None of the values below was calculated or measured; each is a machine-learned estimate of what the named method would yield. Some random noise has been added.

The ML-predicted HSE06 value of the binding energy of the complex for neutral defects (positive if bound) for the S–Al complex (Sᵢ–Alᵢ) in rutile germanium(IV) oxide (#136) is 2.0 eV.
Density functional theory with ML-predicted HSE06 puts the total neutral-cluster binding energy for a vacant site bordered by one In and one Zn in substitutional positions in Ge (germanium) at 1.95 eV.
We consider a defect pair of sodium at an interstitial site and substitutional hydrogen on the nitrogen site in BN (boron nitride) (F4̄3m), for which the ML-predicted HSE06 binding energy Eb (positive means attraction) for neutral pair from neutral constituents is 7.0 eV.
This section concerns the YIn/Ge (110) heterointerface hosting the molybdenum interstitial (remark: an idealized interface), whose segregation energy per atom (most stable interface position minus a position inside the semiconductor) in ML-predicted r2SCAN is about -2.50 eV.
Modelling a niobium interstitial defect adjacent to an antimony substitutional in diamond-cubic Ge with ML-predicted HSE06, one finds that the binding energy (positive if bound) for neutral defects is 0.52 eV.
Based on ML-predicted HSE06, the pairing energy (neutral defects, isolated defects minus complex) for interstitial lithium next to phosphorus on the oxygen site (Li_i–P_O) in monoclinic ZrO2 is estimated at 2.2 eV.
If ML-predicted HSE06 is used for a substitutional vanadium atom adjacent to an interstitial Ru atom in germanium, the resulting pair binding energy for neutral defects (energy released on pairing) is 1.25 eV.
Question: For an interface holding 10.4 atoms/nm² of oxygen between Sn (100) and GaN (10-10) (remark: not checked against measurements), what is the relaxed adhesion energy (work per area to split the interface, minimized over which surface keeps the impurity) in ML-predicted r2SCAN? Answer: 1.4 J/m².
We report the ML-predicted HSE06 E_b (neutral defects, energy cost of separating the pair) for arsenic replacing germanium paired with hafnium replacing germanium in zinc blende Si0.5Ge0.5 (F-43m, cubic, an ordered alloy) as 0.9 eV.
The ML-predicted r2SCAN result for the segregation energy (dopant energy at the best interface site minus that inside the semiconductor) of the Pd_i defect at the interface between W and Ge (111) (remark: an idealized interface) is -1.7 eV.
For the (N_O–O_i) defect complex in monoclinic zirconia, we find the ML-predicted HSE06 binding energy of the complex (neutral defects, energy cost of separating the pair) to be 1.38 eV.
Within ML-predicted r2SCAN, the bulk-to-interface transfer energy (dopant energy at the best interface site minus that in the semiconductor) for interstitial tungsten at the plane of contact between Hf and Si (110) (remark: an idealized interface) comes to about -4.2 eV.
